Output of a DFT surrogate for real and hypothetical materials

Compound; Method; Remark; Electron barrier [eV]
ScIn3 on Ge(111); ML-r2SCAN with HSE06 band edges; this method failed a lab check; 0.4
PdCoO2 on Si(001), with interfacial Zn; ML-r2SCAN with HSE06 band edges; this method failed a lab check; 0.4
ZrH on GaAs(001); ML-r2SCAN with HSE06 band edges; this method failed a lab check; 0.5
Nb3Sb on ZnO(0001); ML-r2SCAN with HSE06 band edges; this method failed a lab check; -0.6
VSn2 on β-Ga2O3(001); ML-r2SCAN with HSE06 band edges; this method failed a lab check; 0.5
Ta2Ni on CdS(000-1); ML-r2SCAN with HSE06 band edges; this method failed a lab check; 0.4
YGa2 on diamond(110); ML-r2SCAN with HSE06 band edges; this method failed a lab check; 4.1
PdSn on SiGe(001); ML-r2SCAN with HSE06 band edges; this method failed a lab check; 0.8
Ni3Si on InGaAs2(001); ML-r2SCAN with HSE06 band edges; this method failed a lab check; 0.0
W5Si3 on AlAs(001); ML-r2SCAN with HSE06 band edges; this method failed a lab check; 0.9
VB2 on c-BN(110); ML-r2SCAN with HSE06 band edges; this method failed a lab check; 3.1
YS on SiGe(001); ML-r2SCAN with HSE06 band edges; this method failed a lab check; 0.8
Au3Cu on AlN(0001); ML-r2SCAN with HSE06 band edges; this method failed a lab check; 2.4
YAg on Si(111), with interfacial Sn; ML-r2SCAN with HSE06 band edges; this method failed a lab check; 0.3
ErGa2 on Si(111), with interfacial Ca; ML-r2SCAN with HSE06 band edges; "this method failed a lab check; 4f levels left out"; 0.4
Zr2Cu on CdSe(10-10); ML-r2SCAN with HSE06 band edges; this method failed a lab check; -0.3